Rough figures, taken from calculations and perturbed at random

[approximate HSE06] wurtzite AlN (space group P63mc), yttrium replacing an aluminum atom beside scandium on the aluminum site: equilibrium binding energy at the conduction band's bottom = 0.36 eV
[approximate HSE06] polar orthorhombic HfO2, F on O's site next to Mg on Hf's site (remark: the host may rearrange around F_O–Mg_Hf(+1); the host may rearrange around Mg_Hf(0)): binding energy (positive if they attract) (F_O(+1) + Mg_Hf(0) → F_O–Mg_Hf(+1)) = 0.37 eV
[approximate HSE06] beta-Ga2O3 (space group C2/m), interstitial H beside F replacing an O atom: energy gain upon F_O(+1) + H_i(+1) → F_O–H_i(+2) = -0.27 eV
[approximate HSE06] tetragonal SrTiO3, F occupying one O site with the La_Sr substitutional defect as its nearest neighbour (remark: sensitive to the host's soft mode; the perfect host can distort, which the reference lacks): binding energy (positive if they attract) (F_O(+1) + La_Sr(+1) → F_O–La_Sr(+2)) = 0.2 eV
[approximate HSE06] 4H-SiC, magnesium at a silicon site paired with silicon in place of one carbon atom (remark: Mg_Si–Si_C(+4) may not be converged): pair binding energy at total charge +4 = 5 eV
[approximate HSE06] zinc-blende InP, oxygen at a phosphorus site paired with a S_P substitution (remark: the host may rearrange around O_P–S_P(0)): reaction energy gain for O_P(0) + S_P(+1) + e⁻ → O_P–S_P(0) = 0.26 eV
[approximate HSE06] litharge-type SnO, Ga_Sn-Na_Sn complex: complex binding energy for total charge 0 = 0.74 eV
[approximate HSE06] alpha-GaN, vacancy of Ga next to a vacancy of N (remark: a lower state of v_Ga–v_N(+2) may be missing): binding energy of the complex formed via v_Ga(+1) + v_N(+1) → v_Ga–v_N(+2) = 1.92 eV
[approximate HSE06] α-quartz SiO2, first-neighbour pair formed by an extra K atom between lattice sites and Mg occupying one Si site (remark: the host may rearrange around K_i(-1)): Fermi-level-dependent binding energy at the conduction band's bottom = 0.47 eV
[approximate HSE06] rutile SnO2, Ga atom occupying a Sn site beside Al substituting for Sn: fixed-charge binding energy for Al_Sn(-1) + Ga_Sn(-1) → Al_Sn–Ga_Sn(-2) = -0.35 eV
[approximate HSE06] zinc-blende GaAs, C_As-Li_i complex: binding energy (positive if they attract) (Fermi level at the valence band's top) = 0.11 eV
[approximate HSE06] hexagonal La2O3, H_i interstitial beside the O vacancy (remark: the atom fills the vacancy): E_B (neutral) = 2.82 eV
[approximate HSE06] monoclinic ZrO2 (space group P21/c), first-neighbour pair formed by C substituting for O and a single O vacancy (remark: C_O–v_O(+8) is lower with its parts further apart; the host may rearrange around C_O–v_O(+8); C_O–v_O(+8) may not be converged; C_O(+6) may not be converged): binding energy (attraction positive) for C_O(+6) + v_O(+2) → C_O–v_O(+8) = -2.49 eV
[approximate HSE06] theta-Al2O3 (space group C2/m), complex of a Si_Al substitution and the oxygen vacancy: charge-conserving binding energy for Si_Al(0) + v_O(0) → Si_Al–v_O(0) = 1.06 eV
[approximate HSE06] rhombohedral LaAlO3 (space group R-3c), nearest-neighbor pair of an oxygen vacancy and the lanthanum vacancy: binding energy (Fermi level at the conduction band's bottom) = -0.03 eV
[approximate HSE06] diamond cubic Si, Ge occupying one Si site and F at an interstitial site on neighbouring sites: pair binding energy for a Fermi level at the valence band's top = 0.08 eV
[approximate HSE06] β-Si3N4, single B atom replacing Si in the first coordination shell of interstitial H: binding energy associated with B_Si(-1) + H_i(-1) → B_Si–H_i(-2) = -0.26 eV
[approximate HSE06] bulk hexagonal BN, first-neighbour pair formed by substitutional Si on the B site and an empty N lattice site: binding energy at E_F = the valence band's top = 0.44 eV
[approximate HSE06] zircon-type HfSiO4, Ti-on-Hf substitution and the Si_Hf substitutional defect side by side: energy gain upon Si_Hf(0) + Ti_Hf(0) → Si_Hf–Ti_Hf(0) = 0.06 eV
[approximate HSE06] C (space group Fd-3m), S_C-H_i pair: binding energy associated with S_C(0) + H_i(-1) → S_C–H_i(-1) = 1.4 eV
[approximate HSE06] bixbyite In2O3 (space group Ia-3), nearest-neighbour configuration of Zn substituting for In and a single Ge atom replacing In: neutral complex dissociation energy = 2.78 eV
[approximate HSE06] zinc-blende CdTe (space group F-43m), complex of Ga on the Cd site and a H interstitial: binding energy (positive if they attract) (between neutral defects) = 1.67 eV
[approximate HSE06] zinc-blende AlAs, H_i defect directly beside the Te_As substitutional defect: stabilization energy of the pair in Te_As(+1) + H_i(-1) → Te_As–H_i(0) = 0.63 eV
[approximate HSE06] wurtzite ZnO (space group P63mc), Si occupying one Zn site adjacent to Si at a site normally held by Zn (remark: Si_Zn–Si_Zn(+4) may not be converged): complex binding energy, Si_Zn(+2) + Si_Zn(+2) → Si_Zn–Si_Zn(+4) = -2.28 eV
[approximate HSE06] Hf0.5Zr0.5O2 in hafnia's polar orthorhombic form, with Hf and Zr in alternate (001) planes, nearest-neighbor pair of a Mg_Hf substitution and carbon replacing an oxygen atom (remark: the host may rearrange around C_O–Mg_Hf(+4); C_O–Mg_Hf(+4) may not be converged; the host may rearrange around C_O(+6); C_O(+6) may not be converged; the host may rearrange around Mg_Hf(+1); a lower state of Mg_Hf(+1) may be missing): binding energy when E_F lies at the host's own trapped hole's level = 1.36 eV
[approximate HSE06] zinc-blende SiGe, single Si vacancy as a nearest neighbour of the V_Ge defect, an ordered alloy (remark: v_Ge–v_Si can rearrange into a lower defect; v_Ge(-1) can rearrange into a lower defect): charge-conserving binding energy for v_Ge(-1) + v_Si(-1) → v_Ge–v_Si(-2) = 2.25 eV
[approximate HSE06] zircon-type ZrSiO4, N on O's site next to a vacancy of O: binding energy in the neutral charge state = 1.27 eV
[approximate HSE06] germanium, Al_Ge-S_Ge pair: pair binding energy at total charge -1 = 0.84 eV
[approximate HSE06] sphalerite ZnTe, complex of chlorine at a tellurium site and a zinc vacancy: pair binding energy for a Fermi level at mid-gap = 1.11 eV